Properties predicted by machine learning (not calculations):

| Crystal | Functional | Mass density [g cm⁻³] |
|---|---|---|
| a-Ge₁₄Ga₁₁As₁₄Te₅₀Se₁₁ | an ML model of a learned potential | 5.13 |